Estimates from a network trained on simulations for materials that may not exist (not calculations):

| Compound | Space group | Functional | Remark | Result |
|---|---|---|---|---|
| Sc(OH)S | P21/m, no. 11 | ML-TASK | - | estimated band-gap energy 3.01 eV |
| Si0.6Lu0.4O1.8/single-layer MoSe2 gate stack | - | ML-r2SCAN with hybrid band edges | a learned potential made the glass; this method failed a lab check | conduction band offset (Si0.6Lu0.4O1.8 relative to MoSe2) 2.31 eV |